Estimated by a model fitted to DFT

Formula	Functional	Remark	Work of separation [J/m²]
P63/mmc Os(10-10) on P41212 TeO2(100)	ML-predicted r²SCAN+rVV10	this method failed a lab check: work of separation	1.6
B2 TbZn(100) deposited on FeB-type ZrGe(110)	ML-predicted r²SCAN+rVV10	-	2.6
hexagonal Zr(101̄0) deposited on orthorhombic CdP₂(100)	ML-predicted r²SCAN+rVV10	this method failed a lab check: work of separation	2.6
C2/c Bi2Ti4O11(100) on P4/nmm LiOH(001)	ML-predicted r²SCAN+rVV10	-	0.2